Surrogate-model predictions

With surrogate r2SCAN+rVV10, we obtain for an orthorhombic CoB (001)/cubic YH2 (111) junction a work of separation (WoS) of 2.8 J/m^2.